- Cr3 Ni28 Rh6 Sc8 Ti2 [P3m1]: ML-DFT (r2SCAN) volume-normalised absorption cross-section of a small spherical particle in water over 700–1350 nm 3.55 μm²/μm³
- Dy2 Ge1 Mg12 Mn3 Pd4 [Cm]: ML-DFT (r2SCAN) volume-normalised absorption cross-section of a small spherical particle in water over 700–1350 nm 4.63 μm²/μm³
- Fe4 Mg4 Pd5 [I4/m]: ML-DFT (r2SCAN) volume-normalised absorption cross-section of a small spherical particle in water over 700–1350 nm 4.41 μm²/μm³
- Cr2 Mn1 Ni9 [P4/mmm]: ML-DFT (r2SCAN) volume-normalised absorption cross-section of a small spherical particle in water over 700–1350 nm 3.83 μm²/μm³
- Al1 Lu1 Ni2 [Immm]: ML-DFT (r2SCAN) volume-normalised absorption cross-section of a small spherical particle in water over 700–1350 nm 5.40 μm²/μm³
- Ta2V4Ga2SiNi6 [P3m1]: ML-DFT (r2SCAN) volume-normalised absorption cross-section of a small spherical particle in water over 700–1350 nm 3.35 μm²/μm³
- C4 Hf1 Mo2 Nb1 [P2/m]: ML-DFT (r2SCAN) volume-normalised absorption cross-section of a small spherical particle in water over 700–1350 nm 5.31 μm²/μm³
- Al1 Mg3 Rh4 [P4/mmm]: ML-DFT (r2SCAN) volume-normalised absorption cross-section of a small spherical particle in water over 700–1350 nm 6.60 μm²/μm³
- CaNdZr3Se8 [Pmmm]: ML-r²SCAN+rVV10 volume-normalised absorption cross-section of a small spherical particle in water over 700–1350 nm 2.73 μm²/μm³
- As2 Ti1 V1 [R-3m]: ML-DFT (r2SCAN) volume-normalised absorption cross-section of a small spherical particle in water over 700–1350 nm 5.61 μm²/μm³
- Al7 Pd2 Pt3 [R-3m]: ML-DFT (r2SCAN) volume-normalised absorption cross-section of a small spherical particle in water over 700–1350 nm 5.84 μm²/μm³
- RhTiAsP [P63mc]: ML-DFT (r2SCAN) volume-normalised absorption cross-section of a small spherical particle in water over 700–1350 nm 5.51 μm²/μm³
- Hf8 Pt3 Zn1 [P4/mmm]: ML-DFT (r2SCAN) volume-normalised absorption cross-section of a small spherical particle in water over 700–1350 nm 5.02 μm²/μm³
- Hf1 Ta4 W1 [C2/m]: ML-DFT (r2SCAN) volume-normalised absorption cross-section of a small spherical particle in water over 700–1350 nm 4.58 μm²/μm³
- BaAg6Sn2 [P4/mmm]: ML-DFT (r2SCAN) volume-normalised absorption cross-section of a small spherical particle in water over 700–1350 nm 5.87 μm²/μm³
- C1 La2 Ru1 Sn1 [P4/mmm]: ML-DFT (r2SCAN) volume-normalised absorption cross-section of a small spherical particle in water over 700–1350 nm 5.88 μm²/μm³